These calculated values have been blurred a little, so none is exact.

For Snᵢ migration in wurtzite zinc oxide (+2 charge state), the approximate r²SCAN E_m (3D, upper bound) is about 1.31 eV.
For reference, the approximate HSE06 + SOC shift in the Schottky barrier for electrons for the Si/amorphous Ti₀.₅₀Si₀.₅₀ interface (sample 23) with Ga in place of Si at site 1 of layer 1 (neighboring atoms: 1 Ti and 4 Si) is about 0.22 eV.
The approximate r²SCAN functional places the E_m (3D, upper bound) for migration of the S(O)–v(O) pair in corundum alumina (neutral) (remark: At the highest saddle the closed shell isn't the lowest electronic state) at about 5.69 eV.
Within approximate PBE0, the complex binding energy for Mg(Hf) (q = 0) + Sr(Hf) (q = 0) -> (Mg(Hf)–Sr(Hf)) (q = 0) (isolated defects minus complex) for hafnium-site strontium paired with hafnium-site magnesium in monoclinic hafnium oxide (remark: the host may rearrange around Mg_Hf–Sr_Hf(0); the host may rearrange around Sr_Hf(0)) comes to 1.18 eV.
In approximate r2SCAN+rVV10 with HSE06 band edges, the electron barrier from GaTe into SnS associated with a SnS/GaTe heterobilayer is 0.66 eV.
For a system consisting of gallium-site magnesium paired with nitrogen-site arsenic in hexagonal gallium nitride (remark: As_N–Mg_Ga can rearrange into a lower defect), the approximate r²SCAN metastable double donor level (+2/+1) above E_v is -0.2 eV.
For the junction between the In₀.₅Ga₀.₅As layer and the underlying (001)-oriented InP, we find the approximate r²SCAN hole barrier from In₀.₅Ga₀.₅As into InP to be about 0.33 eV.
Going by approximate HSE06, the metastable double acceptor level (-1/-2) below E_c for a missing indium atom in c-indium oxide should be about 0.58 eV.
We report the approximate HSE06 + SOC hole barrier from MgTe into Cd₀.₇₅Mg₀.₂₅Te for MgTe/CdₓMg₁₋ₓTe (x = 0.75), strained to CdTe (001) as -0.5 eV.
The approximate r2SCAN (Ansatz, on VASP's structure, force limit: 0.015) number for the segregation energy ΔE_seg vs. bulk of the S_Si impurity at film site 1 in wide sample 4 of the Si/a-Ti₀.₅₀Si₀.₅₀ interface (local coordination 2 Ti + 4 Si) is -2.81 eV.
If you need the segregation energy from bulk Al₀.₂₅Ga₀.₇₅As for Bi in place of As at the interface of Al0.25Ga0.75As on GaAs(001) (1.56×10¹⁴ per cm²), approximate HSE06 gives about -0.11 eV.
Evaluating the complex binding energy for Al(Ti) (q = -1) + N(O) (q = -1) -> (Al(Ti)–N(O)) (q = -2) (isolated defects minus complex) for oxygen-site nitrogen paired with titanium-site aluminum in anatase (titanium dioxide) with approximate r²SCAN gives about -0.43 eV.
